These calculated values have been blurred a little, so none is exact.

Checked the approximate r2SCAN migration barrier within the (0 0 1) plane for Va_Se-mediated N_Se diffusion in bulk 2H-WSe₂ (P6₃/mmc, No. 194, -1 charge state) and got 2.58 eV.
For a Σ13(510) grain boundary in Mo with C in hole 1 and O for its roomy atom, approximate r²SCAN (VASP, on a learned potential's structure, cutoff ev: 450, mesh ang: 32, semicore: True) gives the energy of segregation per defect as about -1.62 eV.
The predicted change in n-type Schottky barrier height for a substitutional phosphorus impurity at the a-Ti₀.₅₀(Si,Ge)0.50-on-Si₀.₅Ge₀.₅ contact (sample 12, atomic plane 3, Si site 2, first shell of 2 Ge and 2 Si), using approximate HSE06+SOC, is -0.86 eV.
Approximate HSE06 three-dimensional migration energy for gallium hopping between interstitial positions in corundum Al₂O₃ (R3̄c, No. 167, +1 charge state): 1.97 eV.
When Al_Ga or Al_In at the In₀.₂₅Ga₀.₇₅N/GaN(0001) interface (2.85×10¹⁴ atoms/cm²) is treated with approximate HSE06, the relative energy (Ga site in bulk-like In₀.₂₅Ga₀.₇₅N vs. main interface site) is about -0.01 eV.
Modelling Sr₀.₅Pb₀.₅GeO₃/LaGaO₃, (001) orientation, at the in-plane lattice constant of LaGaO₃ with approximate dielectric-dependent hybrid+SOC, one finds that the valence band discontinuity ΔE_v (positive if higher in Sr₀.₅Pb₀.₅GeO₃) is 0.8 eV.
Turning to B on Si's site next to Hf on Si's site in α-quartz SiO2 (P3221) (remark: the host may rearrange around B_Si–Hf_Si(+1)), the approximate HSE06 ε(0/+) − E_v amounts to 0.61 eV.
The shift of the VBO and CBO (InAs − GaSb) that approximate HSE06 assigns to B in place of Ga at the interface of InAs on GaSb(001) (1.33×10¹⁴ per cm²) is -0.01 eV.
Property: intergranular segregation free energy; system: As in Mo at 700 K; approximate r2SCAN value: -1.1 eV.
For reference, the approximate PBE0 ε(2-/-) − E_v for zirconium on the hafnium site next to a vacant hafnium site in HfO₂ (hafnium oxide) (Pca2₁, No. 29) (remark: the host may rearrange around Zr_Hf–v_Hf(-1); Zr_Hf–v_Hf can rearrange into a lower defect) is 2.0 eV.
With exchange and correlation described by approximate r2SCAN, the three-dimensional migration energy for Va_Nb-mediated Au_Nb diffusion in bcc Nb (Im3̄m, No. 229) is about 1.0 eV.
For nitrogen on the tellurium site next to a vacant zinc site in ZnTe (zinc telluride) (F4̄3m, No. 216) (remark: N_Te–v_Zn can rearrange into a lower defect), the approximate HSE06 ε(-/0) − E_v is 0.01 eV.
Our approximate r²SCAN+rVV10 with HSE06 band edges estimate of the conduction band discontinuity ΔE_c (positive if higher in Cd₂GeAs₄) for Cd₂GeAs₄ (001) [Pnma] on TeO₂ (100) [P4₁2₁2] is about -0.71 eV.
